Estimated by a model fitted to DFT

Sc(0001) on TiO2(101) (anatase structure) | ML-predicted r2SCAN+rVV10 (remark: this method failed a lab check: a work of adhesion's change between two substrates) | work of separation 2.9 J/m²
Fm-3m DyH2(110) on P63/mmc Sm(0001) | ML-predicted r2SCAN+rVV10 | work of separation 1.7 J/m²
Al(001) on CrB-type YSi(111) | ML-predicted r2SCAN+rVV10 (remark: this method has passed no lab check, and failed one on pairs that react) | work of separation 1.9 J/m²
Pnma LaRhO3(110)/R-3 La4Ti3O12(0001) interface | ML-predicted r2SCAN+rVV10 | work of separation 2.7 J/m²
R3m GeTe(11-20)/P-43n Ag3PO4(110) interface | ML-predicted r2SCAN+rVV10 | work of separation 0.9 J/m²
Fm-3m Co2MnGe(100) on Fd-3m LaPt2(100) | ML-predicted r2SCAN+rVV10 | work of separation 3.6 J/m²
Al(111) on scheelite-type SrMoO4(112) | ML-predicted r2SCAN+rVV10 (remark: this method failed a lab check: a work of adhesion's change between two substrates) | work of separation 0.7 J/m²
Pnma ZrPtGe(001)/Fm-3m HfN(100) interface | ML-predicted r2SCAN+rVV10 | work of separation 2.7 J/m²
I41md NbAs(001)/P63mc CuI(10-10) interface | ML-predicted r2SCAN+rVV10 (remark: this method failed a lab check: work of separation) | work of separation 2 J/m²
P63/mmc Al5C3N(0001)/F-43m AlSb(111)B interface | ML-predicted r2SCAN+rVV10 | work of separation 0.8 J/m²
Pm-3m Ni3Si(110)/Fm-3m Co2FeAl(111) interface | ML-predicted r2SCAN+rVV10 | work of separation 5.1 J/m²
P-4m2 InGaAs2(001) [zincblende (100)] on F-43m CdS(100) | ML-predicted r2SCAN+rVV10 | work of separation 1.7 J/m²
I41md NbP(103) on Pnma HfSi(210) | ML-predicted r2SCAN+rVV10 | work of separation 2.5 J/m²
Pnma NiSi(001)/Pm-3m TbMg(110) interface | ML-predicted r2SCAN+rVV10 | work of separation 2.9 J/m²
Im-3m W(110)/Pnma SrGd2O4(100) interface | ML-predicted r2SCAN+rVV10 (remark: this method failed a lab check: work of separation) | work of separation 1.1 J/m²
P63/mmc Zr3Al3C5(0001)/Pm-3m NiAl(110) interface | ML-predicted r2SCAN+rVV10 | work of separation 3 J/m²